Surrogate-model predictions

A Te_O substitution next to tungsten on the hafnium site in Hf0.5Zr0.5O2 in hafnia's polar orthorhombic form, with Hf and Zr in alternate (001) planes was studied in estimated HSE06, where its binding energy (positive if they attract) (Te_O(0) + W_Hf(0) → Te_O–W_Hf(0)) equals 0.84 eV.
Se on Si's site next to interstitial H in silicon was studied in ML-estimated HSE06 (remark: shallow levels aren't counted), where its ε(+1/0) referenced to the valence band edge equals 1.04 eV.
Within ML-HSE06, hafnium replacing an aluminum atom next to an extra, interstitial sodium atom in α-Al2O3 is found to have an energy lowering upon pairing, Hf_Al(0) + Na_i(+1) → Hf_Al–Na_i(+1) of 0.37 eV.
A nearest-neighbor pair of Ge in place of one In atom and Be replacing an In atom in bixbyite In2O3 was studied in ML-predicted HSE06, where its Fermi-level-dependent binding energy at the host's own trapped hole's level equals -0.49 eV.
Within ML-predicted HSE06, Ti on Hf's site next to interstitial vanadium (V, which isn't a vacancy) in HfO2 (Pca21) (remark: shallow levels aren't counted) is found to have a transition level above valence band (-3/-4) of 5.86 eV.
Within ML-estimated r2SCAN, Zn atom at an interstitial site with charge +1 in Si2N2O (Cmc21) (orthorhombic) is found to have a diffusion barrier of 0.43 eV.
An extra H atom between lattice sites adjacent to a single Re atom replacing Sn in rutile SnO2 (P42/mnm) was studied in estimated HSE06 (remark: shallow levels aren't counted), where its distance of the +2/+1 level below the conduction band equals 0.02 eV.
Within estimated HSE06, a complex of Sn at a site normally held by Si and a single Sc atom replacing Si at nearest-neighbour separation in 4H-SiC is found to have a binding energy of the 0 complex of -0.05 eV.
The first-neighbour pair formed by the Ga-on-Zr substitution and Sn at a site normally held by Zr in monoclinic ZrO2 was studied in ML-predicted HSE06 (remark: shallow levels aren't counted), where its position of the +1/0 level above the VBM equals 0.59 eV.
Li on Mo's site next to Ti on Mo's site in 2H-MoS2 (P63/mmc) was studied in estimated HSE06 (remark: shallow levels aren't counted), where its -2/-3 level, VBM-referenced equals 1.18 eV.
The Mn_i defect next to Na at a site normally held by Mg in rock-salt MgO was studied in ML-HSE06, where its energy released by the reaction Na_Mg(-1) + Mn_i(+1) → Na_Mg–Mn_i(0) equals 0.67 eV.
Within ML-estimated HSE06, the N_O-P_In pair in crystalline InGaZnO4, with Ga and Zn ordered in rows is found to have a pair binding energy (N_O(0) + P_In(+2) → N_O–P_In(+2)) of 0.27 eV.